The following values are all machine-learning estimates of the named functional's results, rather than calculations or measurements. Some random noise has been added.

Based on ML-predicted r2SCAN, the best-site segregation energy for the hydrogen interstitial at the Si(100) face beneath a layer of Lu$_{0.8}$Ti$_{0.2}$O$_{1.6}$ (remark: an idealized interface; a learned potential made the glass) is estimated at -1.1 eV.
The work of separation (relaxed, with the impurity staying on whichever surface gives the lower energy) for the Ag(111)/WSi$_{2}$(001) junction incorporating 10.9 fluorine atoms per square nanometre (remark: not checked against measurements), according to ML-predicted r2SCAN, is 0.19 J/m².
For Nb(110) on LiF(110) with 2/3 ML of chromium where the two meet (remark: this method failed a lab check: a work of adhesion's change between two substrates), the impurity-modified work of separation expected from ML-predicted r2SCAN+rVV10 is 1.1 J/m².
In this work, the interface segregation energy (referenced to the dopant inside the semiconductor, negative if the best interface site attracts it) for a single vanadium interstitial at an interface site in the Be/Si(110) stack (remark: an idealized interface) at the ML-predicted r2SCAN level is -2.2 eV.
